Q: What does ML-r2SCAN+rVV10 give for C23H16O in P-1, triclinic?
A: The effective mass of electrons is 6.2 m_0.

Task: estimate the ML-r2SCAN+rVV10 result for BeAl2Po4 in I-4m2, tetragonal.
Answer: estimated energy band gap 1.03 eV

Q: What does ML-r2SCAN+rVV10 give for I4/mcm CuAl2(110) on P63/mmc VP(10-10) (remark: this method failed a lab check)?
A: The work of separation (WoS) is 2.07 J m⁻².

Task: estimate the ML-r2SCAN meta-GGA result for Ba4LaIn5 in P4/mmm, tetragonal.
Answer: bulk modulus B_0 28.6 GPa

Task: estimate the ML-r2SCAN meta-GGA result for the (010) Li2Ni3O6 surface in P-1, triclinic.
Answer: E_ads of H2O (r2SCAN) -0.79 eV

Task: estimate the ML-r2SCAN+rVV10 result for SiB0.957N0.217 glass (density 2.896 g/cm³) (remark: a learned potential made the glass).
Answer: modulus of elasticity 227 GPa

Task: estimate the ML-r2SCAN+rVV10 result for the Sb (0001)–SrO (110) interface (remark: this method failed a lab check).
Answer: interfacial cleavage energy 0.80 J m⁻²

Q: What does ML-r2SCAN+rVV10 give for Cs2TiP2 in Ibam?
A: The formation energy is -0.83 eV atom⁻¹.

Task: estimate the ML-r2SCAN+rVV10 result for Cu8TeSe3S12 in C2/m, monoclinic.
Answer: bulk modulus B_0 61 GPa

Q: What does ML-r2SCAN+rVV10 give for SrY2Se4 in Imma, orthorhombic (at T = 300 K)?
A: The monoisotopic lattice thermal conductivity is 3.9 W m-1 K-1.

Q: What does ML-r2SCAN meta-GGA give for NaScSnS3 in Cmcm, orthorhombic?
A: The effective mass of electrons is 0.76 m_0.

Task: estimate the ML-r2SCAN+rVV10 result for BL Mg3Si4O10(OH)2 (remark: this method failed a lab check).
Answer: reversible work of separation per unit interface area 0.247 J m⁻²

Task: estimate the ML-HSE06 hybrid DFT result for CPN3 in I212121, orthorhombic.
Answer: high-frequency dielectric constant ε_∞ 3.23

Q: What does ML-G0W0 with spin-orbit coupling give for Cs5GeAs3 in P21/c, monoclinic?
A: The estimated energy band gap is 1.63 eV.

Task: estimate the ML-r2SCAN with HSE06 band edges result for Si vacancy in MgSi4O9 in P321 (in the growth that favours it most) (remark: further charges may be stable).
Answer: defect formation energy E^f for a mid-gap Fermi level 5.30 eV

Task: estimate the ML-r2SCAN+rVV10 result for the (10-3) surface of TiS3 in P21/m.
Answer: surface energy 0.35 J m⁻²

Q: What does ML-r2SCAN+rVV10 give for Ir(001) on CaF2(110) (fluorite structure) (remark: this method failed a lab check)?
A: The interfacial cleavage energy is 0.66 J m⁻².

Q: What does ML-r2SCAN meta-GGA give for Sn14.4Nb7.2W6.3Zr2.1O70 glass (remark: a learned potential made the glass)?
A: The static dielectric constant ε_0 is 15.1.

Q: What does ML-r2SCAN+U give for LaSmFe2O8 in I-4m2, tetragonal (remark: 4f levels left out)?
A: The estimated energy band gap is 0.91 eV.

Q: What does ML-r2SCAN with HSE06 band edges give for the Pt3Si/InAs (001) interface (remark: this method failed a lab check)?
A: The φ_Bn is -0.28 eV.

Q: What does ML-r2SCAN+rVV10 with HSE06 band edges give for orthorhombic InVO4 (010) on top of tetragonal BaTiO3 (100)?
A: The valence-band edge of the film above that of the substrate is -2.00 eV.

Q: What does ML-r2SCAN meta-GGA give for Ho4CSe3 in Cmmm?
A: The Drude plasma energy ħΩ_p is 3.45 eV.

Task: estimate the ML-r2SCAN+rVV10 result for the (130) Cd3Zr2O7 surface in Cmc21, orthorhombic.
Answer: surface energy 1.41 J m⁻²

Q: What does ML-r2SCAN and r2SCAN+rVV10 give for C7H8N2O3S in P-1?
A: The static dielectric constant ε_0 is 4.19.

Task: estimate the ML-r2SCAN meta-GGA result for a dilute Cu solute in Ag in Fm-3m.
Answer: solution energy relative to the elemental solute 0.42 eV

Q: What does ML-r2SCAN meta-GGA give for the (110) Cu2FeGe surface in Fm-3m, cubic?
A: The WF is 4.71 eV.

Q: What does ML-r2SCAN+rVV10 give for the VTe2/single-layer MoTe2 contact?
A: The unrelaxed separation energy per unit area is 0.31 J m⁻².

Q: What does ML-r2SCAN meta-GGA give for Ag2Fe5SnO8 in I4/mmm?
A: The elastic shear modulus is 39.5 GPa.

Task: estimate the ML-HSE06 hybrid DFT result for CoFeTa4O12 in C2/c, monoclinic.
Answer: high-frequency dielectric constant ε_∞ 4.67

Q: What does ML-r2SCAN meta-GGA give for SrPd4Sn6 in I-42m?
A: The elastic shear modulus is 25.9 GPa.

Q: What does ML-r2SCAN+rVV10 give for CaGeSb in P21/c, monoclinic?
A: The elastic shear modulus is 23.7 GPa.

Task: estimate the ML-r2SCAN meta-GGA result for Si20.5W6.8Hf3.7O68.9 glass (remark: a learned potential made the glass).
Answer: static dielectric constant ε_0 5.71